ZrW<sub>3</sub>O<sub>10</sub> [P-4m2, #115], neutral O-site vacancy, O-rich chemical potentials
functional: ML-DFT-r2SCAN
formation energy: 4.88 eV

Zr3Se4 [C2/m], neutral Zr vacancy, Zr-rich
functional: ML-DFT-r2SCAN
formation energy: 0.71 eV

MgLa9In2 [P4/mmm], neutral Mg vacancy, Mg-rich
functional: ML-DFT-r2SCAN
formation energy: 1.39 eV

Lu<sub>2</sub>O<sub>2</sub>(CN<sub>2</sub>) [P-3m1, #164], neutral O-site vacancy, O-rich chemical potentials
functional: ML-DFT-r2SCAN
formation energy: 6.14 eV